Learned estimates of DFT results for known or invented materials (not calculations)

cubic ScB12(111) surface
functional: ML-PBEsol
vacuum work function: 4.9 eV

Bi4Ni8B2As (I4/mcm, tetragonal)
functional: ML-r²SCAN
modulus of elasticity in shear: 30 GPa

H-terminated diamond(110) covered by CuS2
functional: ML-r²SCAN with HSE06 band edges
remark: this method failed a lab check
electron barrier height: 4.9 eV

GaAg6Ba12 (Im-3, cubic)
functional: ML-r²SCAN
E_form: -0.2 eV per atom